Machine-learning estimates (not calculations):

[ML-r2SCAN with HSE06's shift] zinc boron oxide glass (B/(Zn+B) = 0.43) (remark: a learned potential made the glass; this method failed a lab check): predicted Tauc gap = 3.91 eV
[ML-HSE06] Ba2LaLuBi2O8 (P21): predicted energy gap = 3.08 eV